ML estimates:

Bi1 Ga1 La4 O1 (Cmcm), (001)-oriented surface
functional: ML-RPBE
RPBE ΔE_ads(*C): 2.2 eV

SrHfO3/LaAl0.5Ga0.5O3 on BaZr0.75Ti0.25O3(001)
functional: an ML model of a dielectric-dependent hybrid with spin–orbit coupling
remark: this method failed a lab check
valence band step from LaAl0.5Ga0.5O3 to SrHfO3: -0.6 eV

1L Bi2Te3 contacted by Bi(01-12)
functional: ML-r2SCAN+rVV10
ideal work of separation (unrelaxed): 0.3 J/m^2

Fe2 Mo1 Te6 (Cm), neutral missing Te atom, Te-rich chemical potentials
functional: ML-r2SCAN+rVV10
formation energy: 1.7 eV

Zr2PdAl2 (P4/mbm)
functional: ML-r²SCAN
heat of formation: -0.7 eV per atom

Y7ScNb8O32 (C2), (42-3) surface, from the bulk band edges
functional: ML-HSE
ionization energy: 8.1 eV

Ca4 Zn15 (R-3m), (01-12)-oriented surface
functional: ML-r²SCAN
workfunction: 3.4 eV

C1 S1 Y2 (R-3m)
functional: ML-HSE
predicted energy band gap: 0.3 eV

ordered ZnSe0.5S0.5 (P3m1)
functional: ML-HSE06 with spin-orbit coupling
predicted energy band gap: 2.6 eV

GaAs0.125P0.625Sb0.25/In0.125Al0.875As on Si0.875Sn0.125(001)
functional: ML-HSE06 with spin–orbit coupling
remark: this method failed a lab check
valence band step from In0.125Al0.875As to GaAs0.125P0.625Sb0.25: 0.5 eV

ordered La2Se0.5S2.5 (Immm), (011)-oriented surface
functional: ML-r2SCAN+rVV10
ionization energy: 5.9 eV

Nb, Rh at infinite dilution
functional: ML-r²SCAN
impurity solution energy relative to its pure element: -1.4 eV

H1 Li2 P1 Sr1 (Cmcm)
functional: ML-HSE
predicted energy band gap: 2.0 eV

La2S3 (Fddd), (100) surface
functional: ML-r2SCAN+rVV10
ionization energy: 5.4 eV

Th5N6 (C2/m), (131) surface
functional: ML-r²SCAN
ΔE_H* (r2SCAN): -0.5 eV

amorphous GaSiAsTe (atomic ratio Ga:Si:As:Te = 14:10:31:45)
functional: ML-HSE
remark: a learned potential made the glass
predicted gap without tail states: 1.6 eV

BaIn5Ir2PdRu (P3)
functional: ML-r²SCAN
bulk modulus: 87 GPa

BaLa3As3S (P2/m)
functional: ML-r2SCAN+rVV10
bulk modulus: 62 GPa

1L BiOI contacted by ZrTe2
functional: ML-r2SCAN+rVV10 with HSE06 band edges
remark: this method failed a lab check
n-SBH: 0.2 eV

Ni1 Si2 Zr2 (P4/mbm), (201)-oriented surface
functional: ML-r²SCAN
surface energy per unit area: 1.9 J/m^2

Ge7 Hf6 Sc1 Ti1 (P2_1/c), (10-1)-oriented surface
functional: ML-r²SCAN
workfunction: 4.0 eV

Cu3 Se4 (P3)
functional: ML-HSE
predicted energy band gap: 0.0 eV

Sr8Mn7HgF40 (P21/c)
functional: ML-HSE
high-frequency dielectric constant: 2.4

NiB/AlSb(110) interface
functional: ML-r²SCAN
interfacial energy per unit area (γ_int): 0.6 J/m^2